Machine-learned estimates follow: all values approximate what the named method would give, and none is a calculation or measurement. Some random noise has been added.

Using ML-predicted HSE, we find that the binding energy of the complex (isolated defects minus complex) for neutral pair from neutral constituents for a pair made of Fe at a substitutional site and Se at a substitutional site in diamond-cubic Ge (Fd-3m, no. 227) is 1.7 eV.
ML-predicted HSE predicts the binding energy of the complex (neutral defects, energy cost of separating the pair) for the Co interstitial adjacent to Ge-site B in zinc-blende SiGe (modeled as an ordered alloy) to be 0.8 eV.
Turning to diamond-cubic Ge (Fd-3m) containing one cobalt atom in an interstitial position attached to a dopant-vacancy complex of composition C2V, the ML-predicted HSE attachment energy (one extra neutral interstitial joining a neutral cluster, positive if bound) amounts to about 3.7 eV.
The ML-predicted HSE number for the pair binding energy for neutral defects (energy released on pairing) of the Ta_Ge–Mn_Ge center in α-Ge is 1.8 eV.
The ML-predicted HSE data give the binding energy (positive if they attract) (between neutral defects) for interstitial B next to interstitial Pt in zinc-blende SiGe (F-43m, an ordered alloy) as 1.2 eV.
Estimated interstitial trapping energy for the defect in silicon-I made by adding a single chlorine interstitial to a dopant-vacancy complex of composition Ge3V (remark: all defects neutral) (ML-predicted HSE): 3.5 eV.
If ML-predicted HSE is used for a single chlorine interstitial added to a vacancy whose nearest neighbours include four Be in diamond cubic Si (Fd-3m) (remark: all defects neutral), the resulting incremental interstitial binding energy is 5.4 eV.
Applied to Cd_Ge-Al_Ge in zinc-blende SiGe (compositionally ordered alloy), ML-predicted HSE gives the binding energy Eb for neutral pair from neutral constituents (energy released on pairing) as 0.5 eV.
The value we adopt for the ML-predicted HSE binding energy of the complex for neutral defects (positive if bound) of the Zr_Ge–Fᵢ pair in germanium (Ge) is 2.1 eV.
